{"formula": "RuTe₂", "sg": "Pa3̄", "case": "N_{Te} center, in the growth that favours it most", "xc": "ML-r2SCAN with HSE06 band edges", "remark": "further charges may be stable", "E_form (E_F at midgap) [eV]": 4.36}
{"formula": "ordered In₀.₈Al₀.₂Sb", "sg": "R3m", "case": "Mn_{In} center, in the growth that favours it most", "xc": "ML-r2SCAN+rVV10 with HSE06 band edges", "remark": "further charges may be stable", "E_form (E_F at midgap) [eV]": 0.54}